Estimated by a model fitted to DFT

Al₂O₃ (C2/m), migration of the Mn interstitial, θ-phase, q=+3 / ML-DFT-r2SCAN / migration barrier 1 eV
SiC (F-43m), migration of the Fe interstitial, 3C, q=+1 / ML-estimated DFT-r2SCAN / migration barrier 2.14 eV